Estimates, from a fitted model

# ML-estimated volume per atom [Å³]; ML-estimated shear modulus [GPa]; ML-estimated melting point [K]; ML-estimated bulk modulus [GPa]; ML-estimated thermal conductivity [W/(m K)]
Ge3LiPd [I4mm] | 17.42, 24.3, 830, 80, 25.5
BRuCO5 | 10.65, 43.9, 1100, 69, 6.8
Zn13SO6 | 14.15, 34.0, 1300, 93, 2.81
RbBi2SO3F5 | 16.39, 15.6, 750, 28.8, 0.68
BaSbIr | 27.4, 28.0, 1700, 82, 5.6
RbSrF3 | 20.1, 21.8, 1400, 42.7, 2.37
Ba2SiSe2S2 | 28.2, 17.6, 1500, 34.7, 0.90
MoO | 11.21, 97, 1900, 228, 27.9
SmAgS2O8 | 13.02, 26.5, 1000, 66, 1.25
Nd2O2(CLi2) | 13.98, 53, 1600, 93, 2.38
Y3Hf2N6 | 13.81, 113, 2500, 170, 3.96
Ba3IrC4 | 23.2, 22.9, 1600, 53, 2.08
CsNa2ClO2 | 20.6, 13.2, 850, 28.4, 0.81
Na4SnSe4O13 | 14.43, 20.4, 890, 35.7, 1.27
H13ReS6 [Fm-3c] | 13.42, 7.2, 460, 11.5, 2.10
Ge3Br6O8 [P21/c] | 22.4, 8.4, 450, 13.4, 2.32
Eu(AlSe2)2 [Fddd] | 26.3, 21.1, 1500, 37.7, 1.57
Rb3Ru2S9 | 26.5, 9.3, 900, 17.9, 1.68
CsTiHO3 | 15.38, 21.3, 980, 43.9, 1.17
BaPd2Se3 | 25.2, 14.9, 1300, 43.5, 1.15
N0.7B0.3 | 11.12, 30.3, 710, 35.5, 25.0
Tb2PO10 | 15.57, 21.9, 1000, 52, 2.60
CsMnFeSn6I18 | 39.2, 7.3, 610, 15.8, 0.429
In2Cu2As2HO10 | 12.12, 39.7, 1300, 90, 3.40
Na2.4Eu3.6AgSi2 | 29.6, 17.2, 1000, 29.6, 1.08
LuNi6Ge6 | 13.75, 73, 1400, 151, 15.9
CoHo3O6 | 12.79, 71, 2300, 162, 2.92
AgCoYGa | 17.75, 40.7, 1300, 98, 13.9
SnH4S4O13 | 12.59, 11.2, 500, 17.0, 1.62
Ca11In3N8 | 18.72, 43.5, 1500, 70, 6.3
RbNb3VCl10.45F0.55 [Pnma] | 23.1, 15.0, 900, 26.9, 1.41
Cu0.61Al2.25Cr0.01O4 | 9.37, 103, 2000, 198, 8.0